Approximate values: calculated results with some random noise added.

The table lists the approximate r2SCAN (VASP, relaxed) segregation energy relative to the bulk for sample 4 of Si₀.₅Ge₀.₅ contacted by amorphous Ti₀.₃₃(Si,Ge)0.67 with the Si atom at site 2 of plane 3 (adjacent to 1 Ge and 3 Si) replaced by Sb as -0.40 eV.
The value we adopt for the approximate r2SCAN (Ansatz, on VASP's structure, k points: 4) segregation energy relative to the bulk of Se for Ge in plane 5 (site 3, with 1 Ge and 3 Si as neighbours) at a contact of amorphous Ti0.33(Si,Ge)0.67 on Si0.5Ge0.5, sample 4 is -0.4 eV.
We report the approximate HSE06 with spin–orbit coupling segregation energy relative to the bulk for Si-site B at the junction of amorphous Ti₀.₅₀Si₀.₅₀ with Si (sample no. 14, layer 1, site no. 3, local environment: 4 Ti, 2 Si) as about 0.4 eV.
Density functional theory with approximate r2SCAN (VASP, relaxed) puts the segregation energy relative to the bulk for B_Si at the a-Ti₀.₅₀Si₀.₅₀/Si contact (plane 5, site 1, 4 Si neighbours, sample 2) at about -0.57 eV.
Checked the approximate r2SCAN (Ansatz, on VASP's structure) segregation energy relative to the bulk for P_Si at the a-Ti₀.₅₀Si₀.₅₀/Si contact (plane 5, site 4, 4 Si neighbours, sample 14) and got -0.2 eV.
For a substitutional antimony impurity at the Si₀.₅Ge₀.₅/amorphous Ti₀.₃₃(Si,Ge)0.67 junction (sample 4, atomic plane 3, germanium site 4, adjacent to 1 titanium, 1 germanium and 3 silicon atoms), the segregation energy relative to the bulk at the approximate r2SCAN (VASP, relaxed, k points: 4, spin orbit: False) level of theory is -0.4 eV.
The approximate r2SCAN (Ansatz, on VASP's structure) value of the segregation energy relative to the bulk for the antimony dopant occupying silicon site 22 (surrounded by 7 Ti, 1 Ge and 1 Si) in the film of an a-Ti₀.₅₀(Si,Ge)0.50-on-Si₀.₅Ge₀.₅ contact (wide sample 4) is -0.77 eV.
We report the approximate r2SCAN (VASP, relaxed, spin orbit: False) segregation energy relative to the bulk for Sb_Si in the film at the a-Ti₀.₅₀(Si,Ge)0.50/Si₀.₅Ge₀.₅ interface (sample 22, site 2, neighbors: 5 Ti, 2 Ge, 1 Si) as -0.75 eV.
